Estimated by a model fitted to DFT

{"compound": "orthorhombic Cu3Al(001) grown on rhombohedral CuCrO2(11-20)", "method": "estimated r2SCAN+rVV10", "remark": "this method failed a lab check: work of separation", "work of separation [J/m²]": 1.9}